Rough figures, taken from calculations and perturbed at random.

The interfacial cleavage energy that approximate r2SCAN+rVV10 assigns to Au(001) bonded to LiGaO2(100) (β-NaFeO2 structure) (remark: this method failed a lab check: a work of adhesion's change between two substrates) is about 1.3 J m-2.
With exchange and correlation described by approximate HSE06, the complex binding energy (energy released on pairing) for neutral pair from neutral constituents for Cl on Te's site next to a vacancy of Te in ZnTe (F-43m) (remark: Cl_Te–v_Te(0) can rearrange into a lower defect; the host may rearrange around Cl_Te–v_Te(0); v_Te can rearrange into a lower defect) is 1.1 eV.
The approximate r2SCAN data give the segregation energy from bulk GaAs for interstitial Cu at the Al0.25Ga0.75As/GaAs(001) interface (impurity sheet density 1.56×10¹⁴ cm⁻²) as -0.2 eV.
For the largely disordered Pt3Zr/a-HfSiO4 interface, interfacial oxygen 7 nm⁻² (remark: a learned potential made the glass), the work of separation with slabs frozen at the interface geometry at the approximate r2SCAN level of theory is about 1.84 J m-2.
The value we adopt for the approximate HSE06 trap depth Ec − Et (+1/+3) of Si_Ga-F_N in GaN is 1.54 eV.
